Machine-learning estimates for materials that may not exist

ML-r2SCAN run on Ca5Ga2Si (I4/mcm) finished: R at λ = 650 nm = 50.4 %
ML-r2SCAN run on Mg₃Ga₂AgPt₁₂ (C2/m) finished: R at λ = 650 nm = 64.0 %
ML-r2SCAN+rVV10 run on BaMgZn₂Si₂ (Imm2) finished: R at λ = 650 nm = 48.8 %
ML-r2SCAN run on La₈Cr₈Si₇P (I4cm) finished: R at λ = 650 nm = 49.1 %
ML-r2SCAN run on CaCu7Ag2Ru14 (I4/mmm) finished: R at λ = 650 nm = 70.3 %
ML-r2SCAN run on Ti₆HfRh₅ (Immm) finished: R at λ = 650 nm = 62.3 %
ML-r2SCAN run on Hf3Sc3Ti4C8N3 (P4mm) finished: R at λ = 650 nm = 40.6 %
ML-r2SCAN+rVV10 run on Sr₄AuSb₂ (R3̄m) finished: R at λ = 650 nm = 29.4 %
ML-r2SCAN+rVV10 run on ScIr6Cu (Fm-3m) finished: R at λ = 650 nm = 73.9 %
ML-r2SCAN run on La₂Co₄Ga₃Sb (P4̄m2) finished: R at λ = 650 nm = 53.5 %
ML-r2SCAN run on YAuCo₁₁ (C2/m) finished: R at λ = 650 nm = 62.8 %
ML-r2SCAN run on Zr₅Sn₃Ga (P6₃/mcm) finished: R at λ = 650 nm = 50.7 %
ML-r2SCAN run on Sc2Ni3Ge2 (Pbam) finished: R at λ = 650 nm = 55.8 %
ML-r2SCAN run on MnNIrGa (F4̄3m) finished: R at λ = 650 nm = 50.9 %
ML-r2SCAN run on ordered Sr₃Al₃.₅In₃.₅Au₂ (C2/m) finished: R at λ = 650 nm = 59.1 %
ML-r2SCAN run on Ag₂CuSnS₄ (I4̄2m) finished: R at λ = 650 nm = 16.2 %
ML-r2SCAN run on Y3AgGa2 (P-3m1) finished: R at λ = 650 nm = 54.3 %
ML-r2SCAN run on thorium (Th) (Cmcm) finished: R at λ = 650 nm = 75.7 %
ML-r2SCAN run on Mg₄Co₃As₈IrPd₂Ru₆ (P6₃/mmc) finished: R at λ = 650 nm = 50.8 %
ML-r2SCAN+rVV10 run on HfTiSnSe₆ (R3) finished: R at λ = 650 nm = 36.3 %
ML-r2SCAN run on Zn4Fe2Ni6Mo (P-3m1) finished: R at λ = 650 nm = 60.9 %
ML-r2SCAN run on Hf₈Zn₃Ge₁₂ (Cmmm) finished: R at λ = 650 nm = 55.7 %
ML-r2SCAN run on NaSc2Se3 (P-3m1) finished: R at λ = 650 nm = 11.8 %
ML-r2SCAN run on LaNi2ReGe (P4/nmm) finished: R at λ = 650 nm = 54.3 %
ML-r2SCAN run on Pd₂Ag₄MgGe₃ (P4̄m2) finished: R at λ = 650 nm = 67.7 %
ML-r2SCAN run on HfAl₉B₆P₂ (P6₂22) finished: R at λ = 650 nm = 48.7 %
ML-r2SCAN run on V4Mn3Al (Pbca) finished: R at λ = 650 nm = 51.2 %
ML-r2SCAN+rVV10 run on SnBiCa (P3m1) finished: R at λ = 650 nm = 59.9 %
ML-r2SCAN run on TiFePtSi (F4̄3m) finished: R at λ = 650 nm = 50.7 %
ML-r2SCAN run on CaPtAl6 (P4/mmm) finished: R at λ = 650 nm = 49.4 %
ML-r2SCAN run on SrPd₈Pt₄ (I4/mmm) finished: R at λ = 650 nm = 66.2 %
ML-r2SCAN run on Zr₃IrC (Cmcm) finished: R at λ = 650 nm = 55.3 %